Estimates for ideal, clean interfaces

1. cubic Pd (100)/hexagonal NbAu2 (10-10) interface: ML-estimated r2SCAN+rVV10 ideal work of separation (W_sep) 5.43 J m⁻²
2. Fd-3m Ti2C(111) on C2/m CoGe(001): ML-estimated r2SCAN+rVV10 ideal work of separation (W_sep) 4.57 J m⁻²
3. cubic LaCd (100)/tetragonal Ti5Se4 (100) interface: ML-estimated r2SCAN+rVV10 ideal work of separation (W_sep) 1.33 J m⁻²
4. F-43m ZnTe(100) on F-43m SiC(100): ML-estimated r2SCAN+rVV10 ideal work of separation (W_sep) 2.73 J m⁻²
5. Pm-3m Ca3SnO(100) on P-31m CdAs2O6(10-10): ML-estimated r2SCAN+rVV10 ideal work of separation (W_sep) 2.01 J m⁻²
6. tetragonal NbPd3 (001)/cubic InTe (100) interface: ML-estimated r2SCAN+rVV10 ideal work of separation (W_sep) 2.13 J m⁻²
7. Ni (111) on a B-ended Mo2B (001) substrate: ML-estimated r2SCAN+rVV10 (remark: this method has passed no lab check, and failed one on pairs that react) separation work 4.69 J m⁻²
8. cubic YB12 (110)/cubic Au (100) interface: ML-estimated r2SCAN+rVV10 ideal work of separation (W_sep) 2.75 J m⁻²
9. tetragonal Cu2CdSnS4 (001)/rhombohedral AgScO2 (0001) interface: ML-estimated r2SCAN+rVV10 ideal work of separation (W_sep) 1.37 J m⁻²
10. Im-3m W(110) on Pm-3n Nb3Au(110): ML-estimated r2SCAN+rVV10 ideal work of separation (W_sep) 5.24 J m⁻²
11. P63mc Ru7B3(10-10) on Pm-3n V3Sb(100): ML-estimated r2SCAN+rVV10 ideal work of separation (W_sep) 5.32 J m⁻²
12. Fm-3m Ag(110) on I4/mmm NbGa3(101): ML-estimated r2SCAN+rVV10 ideal work of separation (W_sep) 2.2 J m⁻²
13. hexagonal Ti2GaN (0001)/cubic ZnSe (111)A interface: ML-estimated r2SCAN+rVV10 (remark: this method failed a lab check: work of separation) ideal work of separation (W_sep) 2.33 J m⁻²
14. cubic ScRh3 (111)/orthorhombic BeSiN2 (100) interface: ML-estimated r2SCAN+rVV10 (remark: this method failed a lab check: work of separation) ideal work of separation (W_sep) 3.29 J m⁻²
15. hexagonal NbN (10-10)/rhombohedral Pt2Te3 (0001) interface: ML-estimated r2SCAN+rVV10 ideal work of separation (W_sep) 0.4 J m⁻²
16. cubic UO3 (100)/tetragonal BaMoO4 (001) interface: ML-estimated r2SCAN+rVV10 ideal work of separation (W_sep) 1.05 J m⁻²
17. Fm-3m Rh(100) on P-6m2 MoC(11-20): ML-estimated r2SCAN+rVV10 ideal work of separation (W_sep) 4.92 J m⁻²
18. Nb (110) on a Ni2B (112) substrate: ML-estimated r2SCAN+rVV10 (remark: this method has passed no lab check, and failed one on pairs that react) separation work 4.66 J m⁻²
19. cubic Cs2ZrCl6 (100)/cubic NaI (100) interface: ML-estimated r2SCAN+rVV10 ideal work of separation (W_sep) 0.14 J m⁻²
20. monoclinic PbTi3O7 (001)/monoclinic Ag2SiS3 (10-1) interface: ML-estimated r2SCAN+rVV10 ideal work of separation (W_sep) 0.47 J m⁻²
21. cubic Pd (100)/cubic HfIr3 (100) interface: ML-estimated r2SCAN+rVV10 ideal work of separation (W_sep) 5.94 J m⁻²
22. Fm-3m Rh2P(100) on Pm-3m MgPd(111): ML-estimated r2SCAN+rVV10 ideal work of separation (W_sep) 3.21 J m⁻²
23. orthorhombic Pd3B (010)/tetragonal CuBSe2 (110) interface: ML-estimated r2SCAN+rVV10 (remark: this method failed a lab check: work of separation) ideal work of separation (W_sep) 1.43 J m⁻²
24. P4/mcc TaTe4(100) on Cmce P(010): ML-estimated r2SCAN+rVV10 (remark: this method failed a lab check: work of separation) ideal work of separation (W_sep) 0.24 J m⁻²
25. P63/mmc Ti2InN(0001) on P21/c ZnAs2(010): ML-estimated r2SCAN+rVV10 (remark: this method failed a lab check: work of separation) ideal work of separation (W_sep) 2.91 J m⁻²
26. orthorhombic CrB4 (001)/hexagonal NbB2 (0001) interface: ML-estimated r2SCAN+rVV10 ideal work of separation (W_sep) 5.26 J m⁻²
27. hexagonal WC (10-10)/tetragonal Nb5Se4 (110) interface: ML-estimated r2SCAN+rVV10 ideal work of separation (W_sep) 2.08 J m⁻²
28. hexagonal Ti2GaN (0001)/trigonal AlAsO4 (0001) interface: ML-estimated r2SCAN+rVV10 (remark: this method failed a lab check: work of separation) ideal work of separation (W_sep) 4.77 J m⁻²
29. cubic LaRu2 (111)/trigonal SrZn2As2 (0001) interface: ML-estimated r2SCAN+rVV10 (remark: this method failed a lab check: work of separation) ideal work of separation (W_sep) 1.83 J m⁻²
30. I-42d CuInSe2(101) on P-3m1 SrMg2As2(10-11): ML-estimated r2SCAN+rVV10 ideal work of separation (W_sep) 0.65 J m⁻²
31. cubic AuZn (100)/cubic K2Te (111) interface: ML-estimated r2SCAN+rVV10 (remark: this method failed a lab check: work of separation) ideal work of separation (W_sep) 0.63 J m⁻²
32. cubic TmMg (110)/cubic MgPd (110) interface: ML-estimated r2SCAN+rVV10 ideal work of separation (W_sep) 2.46 J m⁻²